README: all listed values are machine-learned estimates of what the stated method would give and should not be cited as calculations or measurements. Some random noise has been added.

Property: relaxed separation work; system: SiC(112̄0) (4H type) covered first with 0.44 ML of Mn and then with CuAu(101) (remark: this method failed its lab check); ML-r²SCAN+rVV10 value: 2.75 J m-2.
The relaxed separation energy per unit area for Au(001) bonded to CuAl2-type Ni₂B(112) with an amount of Cl equivalent to 0.80 ML in between (remark: this method has passed no lab check, and failed one on pairs that react), according to ML-r²SCAN+rVV10, is about 0.9 J m-2.
Estimated interfacial work of separation (both surfaces relaxed, impurity retained by the one that binds it more strongly) for Nb(110) on rock salt-type NaCl(110) with F at 13.7 atoms per nm² where the two meet (remark: this method failed a lab check: a work of adhesion's change between two substrates) (ML-r²SCAN+rVV10): about 0.7 J m-2.
The entry for fluorite-type CaF₂(110) coated with RuAl(110), with 0.58 ML of C at the boundary (remark: not checked against measurements) records the ML-DFT-r2SCAN relaxed work of separation as 0.5 J m-2.
Evaluating the work of separation for rhombohedral MoB2-type MoB₂(101̄4) covered first with Cl impurities at 1.3e15 cm⁻² and then with AgMg(110) (remark: this method has passed no lab check, and failed one on pairs that react) with ML-r²SCAN+rVV10 gives about 0.61 J m-2.
Result for an interface holding 6.0e14 atoms/cm² of P between Pd(001) and rutile-type RuO₂(100) (remark: this method has passed no lab check, and failed one on pairs that react), ML-r²SCAN+rVV10 level, work of separation (relaxed, with the impurity staying on whichever surface gives the lower energy): about 1.9 J m-2.
Note on the interface between TiAl(101) and rhombohedral trifluoride-type AlF₃(011̄2) containing 0.20 ML of Cl (remark: not checked against measurements): work of separation (relaxed separated slabs minus the joined interface, per unit area, with the impurity on its preferred side) with ML-DFT-r2SCAN is 0.4 J m-2.
Within ML-r²SCAN+rVV10, the relaxed work of adhesion for anti-CdI2-type Ta₂C(0001) covered first with 1.3e15 atoms/cm² of Cl and then with Nb(110) (remark: this method has passed no lab check, and failed one on pairs that react) comes to 2.1 J m-2.
ML-DFT-r2SCAN relaxed film-substrate work of separation for the Pd(111)-on-BaO-terminated cubic perovskite-type BaSnO₃(001) interface carrying 9.8e14 atoms/cm² of P (remark: not checked against measurements): 0.4 J m-2.
The ML-r²SCAN+rVV10 number for the relaxed separation work (lower of the values for leaving the impurity on the film or on the substrate) of the interface between Sn(100) and Al-terminated 211 MAX-type V₂AlC(0001) containing B impurities at 3.5e14 cm⁻² (remark: this method has passed no lab check, and failed one on pairs that react) is about 1.3 J m-2.
Applied to the Al(111)/Hf-terminated aluminium diboride-type HfB₂(0001) interface with 6.7 atoms/nm² of Si (remark: not checked against measurements), ML-DFT-r2SCAN gives the work of separation (relaxed separated slabs minus the joined interface, per unit area, with the impurity on its preferred side) as 1.9 J m-2.
When a layer of Ag(111) on a substrate of Ca-terminated orthorhombic perovskite-type CaSnO₃(010) with 9.6 atoms of Zr per square nanometre sandwiched between them (remark: this method failed a lab check: a work of adhesion's change between two substrates) is treated with ML-r²SCAN+rVV10, the work of separation (relaxed, with the impurity staying on whichever surface gives the lower energy) is about 2.53 J m-2.
The ML-r²SCAN+rVV10 impurity-modified work of separation for CuAu(101) on FeB-type TiSi(210) with B at 11.7 atoms per nm² between them (remark: this method has passed no lab check, and failed one on pairs that react) is 2.46 J m-2.
The ML-DFT-r2SCAN data give the relaxed work of adhesion for the interface between Ce(001) and Zr-terminated aluminium diboride-type ZrB₂(0001) containing B at 7.7 atoms per nm² (remark: not checked against measurements) as 3.2 J m-2.
Turning to an overlayer of Pb(111) on B-terminated aluminium diboride-type ZrB₂(0001) with B at a dose of 6.4e14 cm^-2 at the buried interface (remark: this method has passed no lab check, and failed one on pairs that react), the ML-r²SCAN+rVV10 work of separation (relaxed, with the impurity staying on whichever surface gives the lower energy) amounts to 1.07 J m-2.
ML-r²SCAN+rVV10 predicts the relaxed adhesion energy (work per area to split the interface, minimized over which surface keeps the impurity) for a film of Mo(110) on HfO₂(001) (tetragonal zirconia type) with 1/3 ML of P at the interface (remark: this method failed a lab check: a work of adhesion's change between two substrates) to be about 0.6 J m-2.
